# Learned estimates of DFT results for materials that may not exist (not simulated directly)

Crystal, Symmetry, Case, Functional, Remark, Trap level E_t − E_v (+/0) [eV]
CsYGeSe3, P21/m, interstitial Li, ML-DD-RSH-CAM, further charges may be stable, 1.98